{"compound": "amorphous Si54Fe46 oxynitride with 27% N", "method": "ML-r2SCAN with HSE06's shift", "remark": "a learned potential made the glass; this method failed a lab check", "estimated optical band gap (Tauc) [eV]": 3.93}
{"compound": "a-ZrMgOx (Zr:Mg = 67:33)", "method": "ML-r2SCAN with HSE06's shift", "remark": "a learned potential made the glass; this method failed a lab check", "estimated optical band gap (Tauc) [eV]": 5.26}
{"compound": "amorphous zirconium silicon hafnium oxide (Zr0.53Si0.41Hf0.06O2)", "method": "ML-r2SCAN with HSE06's shift", "remark": "a learned potential made the glass; this method failed a lab check", "estimated optical band gap (Tauc) [eV]": 5.46}
{"compound": "amorphous Te74Ta26 oxide", "method": "ML-r2SCAN with HSE06's shift", "remark": "a learned potential made the glass; this method failed a lab check", "estimated optical band gap (Tauc) [eV]": 3.69}